Compound  Method  Remark  Work of separation [J/m²]
Pt2Si(101) (I4/mmm) on a PtCoO2(01-12) (R-3m) substrate  ML-r2SCAN+rVV10  this method failed a lab check  1.82